Source of all values: a machine-learned model estimating the named method's output, not calculations or measurements. Some random noise has been added.

Using estimated HSE06, we find that the defect binding energy (pair and separate parts all uncharged, positive means bound) for the product of the Hf interstitial falling into the Si monovacancy in SiGe, ordered as zinc blende (the real alloy is random) is about 2.9 eV.
If estimated HSE06 is used for the first-neighbour pair formed by the Cl_O substitutional defect and the P-on-O substitution in litharge-type SnO, the resulting neutral-pair binding energy (positive when the pair is more stable than its separate neutral parts) is 1.41 eV.
Property: relaxed work of separation (impurity left on the energetically preferred surface); system: an overlayer of Zn(0001) on C-ended WC(0001) (tungsten carbide structure) with 0.44 ML of C at the buried interface (remark: not checked against measurements); estimated r2SCAN value: 0.8 J/m2.
If you need the film-substrate work of separation (including relaxation, with the impurity remaining on the surface where it is more stable) for the Ta(110)/CaF2(111) (fluorite structure) stack with B at 1/4 monolayer coverage between the layers (remark: this method failed a lab check: a work of adhesion's change between two substrates), estimated r2SCAN+rVV10 gives 0.6 J/m2.
Turning to the dopant-decorated vacancy BeTe3V in germanium, the estimated HSE06 vacancy-dopant cluster binding energy (amount by which the neutral cluster lies below all its isolated neutral parts) amounts to 8.08 eV.
The estimated r2SCAN number for the interfacial segregation energy (energy at the preferred interface site, taking the semiconductor interior as zero) of Be at a site normally held by Si at the interface of Si(001) with an overlayer of Pd3B (remark: an idealized interface) is about -2.1 eV.
In the estimated r2SCAN description of an interstitial F atom sitting between the BaGe film and the Si(111) surface (remark: an idealized interface), the solute segregation energy (energy with the dopant at its preferred interface site less that with it in the semiconductor) is about -3.5 eV.
Using estimated r2SCAN+rVV10, we find that the relaxed separation energy per unit area for the interface between Al(111) and B-ended HfB2(0001) (aluminium diboride structure) containing Mg at a coverage of 2/3 ML (remark: this method has passed no lab check, and failed one on pairs that react) is 2.2 J/m².
